Ni3Y2B6(010) surface (#65) | ML-GGA-PBEsol | surface energy 2.36 J/m2
ordered Mg0.25Zn0.75SiAs2(110) surface (#1) | ML-r²SCAN | surface energy 0.72 J/m2
PbRb2GeCl6(101) surface (#1) | ML-r2SCAN+rVV10 | surface energy 0.22 J/m2
Co2Fe3Y(11-21) surface (#191) | ML-r²SCAN | surface energy 2.10 J/m2
Sn4AlY3(11-20) surface (#174) | ML-r²SCAN | surface energy 0.81 J/m2
Ti3ZrGa2 (P-3m1), (11-20) surface | ML-r²SCAN | surface energy 1.85 J/m2
Ta4TiLi7Sb4O24(001) surface (#81) | ML-r²SCAN | surface energy 0.72 J/m2
Zn(0001) surface (#166) | ML-r2SCAN+rVV10 | surface energy 0.67 J/m2
Pr2Y2SiBiO10(111) surface (#14) | ML-r²SCAN | surface energy 0.89 J/m2
AgYbS2(310) surface (#141) | ML-DFT-LDA | surface energy 0.67 J/m2
FeGd3O6(021) surface (#36) | ML-r2SCAN+U | surface energy 1.16 J/m2
RbPF6(100) surface (#225) | ML-r²SCAN | surface energy 0.09 J/m2
MoW2Fe2O12(010) surface (#60) | ML-r²SCAN | surface energy 0.46 J/m2
SrCuGeAuSe4(110) surface (#20) | ML-r2SCAN+rVV10 | surface energy 0.46 J/m2
Li2BaF4 (P21/c), (11-1) surface | ML-r²SCAN | surface energy 0.47 J/m2
CuNi2Mn3(11-20) surface (#164) | ML-r²SCAN | surface energy 1.86 J/m2